Neural-network predictions

bilayer Nb2PtS6
functional: ML-r2SCAN+rVV10
remark: this method failed a lab check
work of separation W_sep: 0.35 J m⁻²

bilayer InSb2S4Cl
functional: ML-r2SCAN+rVV10
remark: this method failed a lab check
work of separation W_sep: 0.41 J m⁻²

bilayer Nb2Te6Pd
functional: ML-r2SCAN+rVV10
remark: this method failed a lab check
work of separation W_sep: 0.36 J m⁻²

bilayer NbCoS4
functional: ML-r2SCAN+rVV10
remark: this method failed a lab check
work of separation W_sep: 0.35 J m⁻²

bilayer Zn2In2S5
functional: ML-r2SCAN+rVV10
remark: this method failed a lab check
work of separation W_sep: 0.52 J m⁻²

bilayer VSe3
functional: ML-r2SCAN+rVV10
remark: this method failed a lab check
work of separation W_sep: 0.37 J m⁻²

bilayer NaTi2O4(OH)
functional: ML-r2SCAN+rVV10
remark: this method failed a lab check
work of separation W_sep: 0.50 J m⁻²

bilayer BiBr3
functional: ML-r2SCAN+rVV10
remark: this method failed a lab check
work of separation W_sep: 0.18 J m⁻²

bilayer SbOCl
functional: ML-r2SCAN+rVV10
remark: this method failed a lab check
work of separation W_sep: 0.33 J m⁻²

bilayer Zr2VTe2
functional: ML-r2SCAN+rVV10
remark: this method failed a lab check
work of separation W_sep: 0.38 J m⁻²

bilayer Fe3S4
functional: ML-r2SCAN+rVV10
remark: this method failed a lab check
work of separation W_sep: 0.38 J m⁻²

bilayer TaNi2Se2
functional: ML-r2SCAN+rVV10
remark: this method failed a lab check
work of separation W_sep: 0.37 J m⁻²

bilayer HfSiTe4
functional: ML-r2SCAN+rVV10
remark: this method failed a lab check
work of separation W_sep: 0.34 J m⁻²

bilayer NbMnTe3
functional: ML-r2SCAN+rVV10
remark: this method failed a lab check
work of separation W_sep: 0.34 J m⁻²

bilayer FeC2N2S2
functional: ML-r2SCAN+rVV10
remark: this method failed a lab check
work of separation W_sep: 0.22 J m⁻²

bilayer La2PI2
functional: ML-r2SCAN+rVV10
remark: this method failed a lab check
work of separation W_sep: 0.21 J m⁻²

bilayer CrSiP2Se6
functional: ML-r2SCAN+rVV10
remark: this method failed a lab check
work of separation W_sep: 0.27 J m⁻²

bilayer HfSiS4
functional: ML-r2SCAN+rVV10
remark: this method failed a lab check
work of separation W_sep: 0.27 J m⁻²

bilayer NbReS4
functional: ML-r2SCAN+rVV10
remark: this method failed a lab check
work of separation W_sep: 0.35 J m⁻²

bilayer I2SbSe2
functional: ML-r2SCAN+rVV10
remark: this method failed a lab check
work of separation W_sep: 0.25 J m⁻²

bilayer LiVP2S6
functional: ML-r2SCAN+rVV10
remark: this method failed a lab check
work of separation W_sep: 0.24 J m⁻²

bilayer CuC6N6H4O2
functional: ML-r2SCAN+rVV10
remark: this method failed a lab check
work of separation W_sep: 0.26 J m⁻²

bilayer Bi3I4
functional: ML-r2SCAN+rVV10
remark: this method failed a lab check
work of separation W_sep: 0.22 J m⁻²

bilayer AgPS3
functional: ML-r2SCAN+rVV10
remark: this method failed a lab check
work of separation W_sep: 0.24 J m⁻²